{"compound": "TiFe3", "space_group": "Fm-3m", "method": "ML-PBEsol + spin-orbit coupling", "bulk resistivity at room temperature [uOhm cm]": 18.2}
{"compound": "bilayer AuAgCl4", "method": "ML-r2SCAN+rVV10", "remark": "this method failed a lab check", "work of adhesion [J m-2]": 0.233}